Estimated by a model fitted to DFT

Crystal & Symmetry & Case & Theory & Remark & Result \\
\hline
zinc-blende indium(III) phosphide & - & Ca_In-Sr_In & estimated HSE06 & shallow levels aren't counted & charge-state transition level (0/2-) referenced to the VBM 0.43 eV \\
cubic gallium(III) arsenide & - & Ag_Ga-Ca_Ga & ML-HSE06 & shallow levels aren't counted & charge-state transition level (2-/3-) referenced to the VBM 0.95 eV \\
alpha-aluminium oxide & R-3c & P_Al-Y_Al & ML-predicted HSE06 & shallow levels aren't counted & charge-state transition level (2-/4-) referenced to the VBM 7.24 eV \\
C (carbon) & Fd-3m & F_i-H_i & estimated HSE06 & shallow levels aren't counted & charge-state transition level (-/2-) referenced to the VBM 5.04 eV \\
cubic Sc2O3 & Ia-3 & Cl on O's site next to Zn on Sc's site & ML-predicted HSE06 & shallow levels aren't counted & charge-state transition level (+/0) referenced to the VBM 0.82 eV \\
alpha-calcium fluoride & - & Cu_Ca-Sc_Ca & surrogate HSE06 & shallow levels aren't counted & charge-state transition level (0/-) referenced to the VBM 8.25 eV \\
4H-SiC & P63mc & F on C's site next to F on C's site & surrogate HSE06 & shallow levels aren't counted & charge-state transition level (4+/2+) referenced to the VBM 0.7 eV \\
B1 magnesia & - & Ge_Mg-Fe_i & surrogate HSE06 & shallow levels aren't counted & charge-state transition level (3+/2+) referenced to the VBM 3.55 eV \\
2H-molybdenum(IV) sulfide & - & Br_S-V_Mo & ML-estimated HSE06 & shallow levels aren't counted & charge-state transition level (-/2-) referenced to the VBM 1.02 eV \\
alpha-quartz silicon dioxide & P3_221 & N_O-Si_i & ML-HSE06 & shallow levels aren't counted & charge-state transition level (2+/+) referenced to the VBM 1.19 eV \\
bixbyite In2O3 & Ia-3 & Li on In's site next to S on O's site & surrogate HSE06 & shallow levels aren't counted & charge-state transition level (2+/0) referenced to the VBM 1.83 eV \\
β-Si3N4 & P63/m & Cd on Si's site next to interstitial O & ML-estimated HSE06 & shallow levels aren't counted & charge-state transition level (2-/4-) referenced to the VBM 3.34 eV \\
wurtzite gallium(III) nitride & P6_3mc & C_Ga-N_Ga & estimated HSE06 & shallow levels aren't counted & charge-state transition level (2+/+) referenced to the VBM 1.3 eV \\
HfZrO4 (HZO) & Pc & Li_Hf-Sc_Zr, compositionally ordered alloy & estimated HSE06 & shallow levels aren't counted & charge-state transition level (+/0) referenced to the VBM 0.61 eV \\
Si2N2O & Cmc21 & C on O's site next to P on Si's site & surrogate HSE06 & shallow levels aren't counted & charge-state transition level (-/3-) referenced to the VBM 6.21 eV \\
diamond cubic silicon & Fd-3m & Cr_i-Si_i & ML-estimated HSE06 & shallow levels aren't counted & charge-state transition level (2+/+) referenced to the VBM 0.07 eV \\